# Machine-learning estimates for materials that may not exist

Crystal & Symmetry & Functional & Single-crystal elastic constant C33 [GPa] \\
\hline
hexagonal AlHoPd & - & ML-DFT (r2SCAN) & 130 \\
MoO6PbSn & P3 & ML-DFT (r2SCAN) & 62 \\
B16Fe5GaSi2V22 & P4/mmm & ML-DFT (r2SCAN) & 438 \\
Ca2CeO6V & I-42d & ML-r2SCAN+U & 190 \\
MgSr2Ag & Pmma & ML-DFT (r2SCAN) & 37 \\
Au3La6MnSb2 & P-6m2 & ML-DFT (r2SCAN) & 80 \\
As4Ca2Mg3Pd & P-4m2 & ML-DFT (r2SCAN) & 91 \\
GaNi2Pt & Cmcm & ML-DFT (r2SCAN) & 296 \\
Ta3CoRu2 & Cmmm & ML-DFT (r2SCAN) & 354 \\
AsBe2CuS4 & I-4 & ML-DFT (r2SCAN) & 127 \\
C5Hf4Mo & R-3m & ML-DFT (r2SCAN) & 508 \\
Cu3F10Ni2O10Sr10 & P2_1/c & ML-DFT (r2SCAN) & 154 \\
CuEu2H4O12Se2 & P2_1/c & ML-DFT (r2SCAN) & 108 \\
AuN2Ni2 & Immm & ML-DFT (r2SCAN) & 219 \\
In3Ir2PtTi3 & P-62m & ML-DFT (r2SCAN) & 240 \\
LaNiAl3 & Pnma & ML-DFT (r2SCAN) & 145 \\
Zr3NiBaAuMg3 & P-6 & ML-DFT (r2SCAN) & 91 \\
FGa3 & P-6m2 & ML-DFT (r2SCAN) & 87 \\
AgCdSe3 & Pnma & ML-r2SCAN+rVV10 & 71 \\
Cu4LaMgSc2 & R-3m & ML-DFT (r2SCAN) & 93 \\
HfRh2Y & P4/mmm & ML-DFT (r2SCAN) & 201 \\
Ni8P2Sb & C2/m & ML-r2SCAN+rVV10 & 269 \\
N3Te9Y & Pbca & ML-DFT (r2SCAN) & 34 \\
Mg5TeAuSe3 & P4/mmm & ML-DFT (r2SCAN) & 99 \\